ML-DFT (r2SCAN) predicts that Tb2Nd2NiRu2 (Pm, #6) (remark: 4f moments left out) has a log moment slope with log volume of 4.45. ML-r2SCAN+rVV10 gives Cu2GaAlTe4 (I-42m, #121) a vibrational free energy (298 K) of -37 meV/atom. ML-DFT (r2SCAN) gives Zn4In2Fe3Ni3 (P-4m2, #115) an interband ε2 (0.5 eV) of 69. ML-DFT (r2SCAN) predicts that Sr44Al4Cu17Au8 (Fd-3m, #227) has a reflectance (450 nm) of 52.0 %. ML-r2SCAN+rVV10 shifted to the HSE06 gap gives C10H12BrN5O3 (P21, #4) a birefringence at long wavelengths of 0.265. ML-r2SCAN+rVV10 gives Co2Si2O5(OH)4 (P1, #1) a highest longitudinal phonon frequency at gamma of 3778 cm-1. ML-r2SCAN+rVV10 gives SiB:H glass (24 at.% Si, 56 at.% B and 20 at.% H, 1.640 g/cm3) (remark: a learned potential made the glass; the potential biases the coordination) a mean coordination of 5.3. ML-DFT (r2SCAN) gives Sr2MgCu6 (P-3m1) a lowest plasma frequency of 4.09 eV. ML-DFT (r2SCAN) predicts that NiCoCu (Imma, #74) has a mean sound speed of 3.37 km/s. ML-DFT (r2SCAN) predicts that Y4MgN3 (Pmmm) has a Young's modulus of 163 GPa. ML-DFT (r2SCAN) gives VNiAl2 (P4/mmm, #123) a mean sound speed of 4.47 km/s. ML-r2SCAN+rVV10 gives C22H30N12NiO8 (P-1, #2) a magnetisation of 0.042 T.